Learned estimates of DFT results for possibly hypothetical materials (not calculations).

We ran ML-r²SCAN on CaAg2Sn2 (space group C2/m) and found that its light transmittance τ<sub>v</sub> of a 10 nm layer is 29 %.
We ran ML-r²SCAN on Cr<sub>2</sub>Pt<sub>4</sub>Si (space group I4/mmm, no. 139) and found that its light transmittance τ<sub>v</sub> of a 10 nm layer is 17 %.
We ran ML-r²SCAN on Li<sub>2</sub>N (space group Pbcn, no. 60) and found that its light transmittance τ<sub>v</sub> of a 10 nm layer is 84 %.
We ran ML-r²SCAN on BaZn<sub>3</sub>In (space group R3, no. 146) and found that its light transmittance τ<sub>v</sub> of a 10 nm layer is 23 %.
When trigonal YbYSi2Ag2Ge2 (space group P3m1, No. 156) is calculated with ML-r²SCAN, the light transmittance τ<sub>v</sub> of a 10 nm layer is 25 %.
When ScMg2Al2 (space group I4/mmm) is calculated with ML-r²SCAN, the light transmittance τ<sub>v</sub> of a 10 nm layer is 22 %.
We ran ML-r²SCAN on NiZn<sub>3</sub>Ga (space group P2<sub>1</sub>/m, no. 11) and found that its light transmittance τ<sub>v</sub> of a 10 nm layer is 16 %.
We ran ML-r2SCAN+rVV10 on Y<sub>6</sub>MgSe<sub>8</sub> (space group Fm-3m, no. 225) and found that its light transmittance τ<sub>v</sub> of a 10 nm layer is 87 %.
We ran ML-r2SCAN+rVV10 on Bi<sub>2</sub>Y<sub>3</sub>ScTe<sub>6</sub> (space group C2/m, no. 12) and found that its light transmittance τ<sub>v</sub> of a 10 nm layer is 40 %.
We ran ML-r²SCAN on PtAu<sub>2</sub>Al<sub>6</sub> (space group I4/mmm, no. 139) and found that its light transmittance τ<sub>v</sub> of a 10 nm layer is 61 %.
When Eu2MgPt3Si4 (space group R-3m) is calculated with ML-r²SCAN, the light transmittance τ<sub>v</sub> of a 10 nm layer is 41 %.
We ran ML-r2SCAN+rVV10 on Pr<sub>4</sub>BiS<sub>2</sub>Se (space group P2/m, no. 10) and found that its light transmittance τ<sub>v</sub> of a 10 nm layer is 56 %.
We ran ML-r²SCAN on Y<sub>2</sub>Ag<sub>3</sub>Ga (space group P4bm, no. 100) and found that its light transmittance τ<sub>v</sub> of a 10 nm layer is 31 %.
When Zr10SnGeRu8Rh4 (space group P63/m) is calculated with ML-r²SCAN, the light transmittance τ<sub>v</sub> of a 10 nm layer is 18 %.
We ran ML-r²SCAN on SrPt4Si4 (space group I4/m) and found that its light transmittance τ<sub>v</sub> of a 10 nm layer is 28 %.
When BeAlSb<sub>2</sub> (space group I-42d, no. 122) is calculated with ML-r2SCAN+rVV10, the light transmittance τ<sub>v</sub> of a 10 nm layer is 69 %.
When Nb<sub>2</sub>RhS<sub>4</sub> (space group C2/m, no. 12) is calculated with ML-r²SCAN, the light transmittance τ<sub>v</sub> of a 10 nm layer is 34 %.
When LuAgSn (space group P6<sub>3</sub>mc, no. 186) is calculated with ML-r²SCAN, the light transmittance τ<sub>v</sub> of a 10 nm layer is 16 %.
When IrIn4 (space group P4/mmm) is calculated with ML-r²SCAN, the light transmittance τ<sub>v</sub> of a 10 nm layer is 31 %.
When PtGaCrO<sub>6</sub> (space group P4<sub>2</sub>nm, no. 102) is calculated with ML-r²SCAN, the light transmittance τ<sub>v</sub> of a 10 nm layer is 68 %.
We ran ML-r²SCAN on YMg<sub>2</sub>ZrGa (space group I4mm, no. 107) and found that its light transmittance τ<sub>v</sub> of a 10 nm layer is 27 %.
When MgRu<sub>4</sub>As<sub>12</sub> (space group Im-3, no. 204) is calculated with ML-r²SCAN, the light transmittance τ<sub>v</sub> of a 10 nm layer is 27 %.
When Al3Ni2Ge3 (space group Cmcm) is calculated with ML-r²SCAN, the light transmittance τ<sub>v</sub> of a 10 nm layer is 15 %.
When Ba<sub>2</sub>Pd<sub>6</sub>SiB (space group R-3m, no. 166) is calculated with ML-r²SCAN, the light transmittance τ<sub>v</sub> of a 10 nm layer is 29 %.